Output of a DFT surrogate for possibly hypothetical materials (not calculations).

Crystal; Space group; Theory; Vibrational contribution to the free energy at 100 K [meV per atom]
K2Sn6O13; #12; ML-DFT (r2SCAN); 62.6